Surrogate-model predictions

Within ML-predicted HSE06, interstitial Re atoms, q = +3 in monoclinic HfO2 is found to have a kinetic barrier to long-range diffusion of 3.14 eV.

Within estimated HSE06, a nearest-neighbor pair of a Co atom at an interstitial site and P replacing a N atom in wurtzite GaN (remark: shallow levels aren't counted) is found to have a +3/+2 charge-state transition energy above the VBM of 0.33 eV.

An extra, interstitial carbon atom beside sulfur substituting for oxygen in β-Ga2O3 [C2/m] was studied in surrogate HSE06, where its binding energy when E_F lies at the conduction band's bottom equals 0.08 eV.

Within ML-estimated HSE06, an In_Sn substitution paired with a Be_i interstitial in rutile SnO2 [P42/mnm] is found to have a binding energy (positive if they attract) (In_Sn(-1) + Be_i(+2) → In_Sn–Be_i(+1)) of 1.2 eV.

Within ML-predicted HSE06, a nearest-neighbor pair of interstitial O and Mg substituting for Si in silicon is found to have a binding energy with pair and constituents neutral of 1.26 eV.

Within ML-predicted HSE06, an arsenic atom occupying a silicon site beside silver in place of one carbon atom in 4H-SiC is found to have a binding energy (positive if they attract) (Ag_C(-1) + As_Si(+1) → Ag_C–As_Si(0)) of 1.33 eV.

The O_i defect and Li substituting for In on neighbouring sites in bixbyite In2O3 [Ia-3] was studied in estimated HSE06, where its reaction energy gain for Li_In(-1) + O_i(+1) → Li_In–O_i(0) equals 2.43 eV.

Within estimated HSE06, the Be_Al-Mn_Al complex in α-Al2O3 (remark: shallow levels aren't counted) is found to have an energy of the +2/+1 transition above the valence band top of 0.5 eV.

Be on Si's site next to C on O's site in α-quartz SiO2 [P3221] was studied in ML-HSE06, where its binding energy evaluated at mid-gap equals 2.66 eV.

Within ML-predicted HSE06, substitutional Ca on the Be site immediately neighbouring an interstitial Ni atom in wurtzite BeO [P63mc] (remark: shallow levels aren't counted) is found to have a ε(+2/+1) referenced to the valence band edge of 3.04 eV.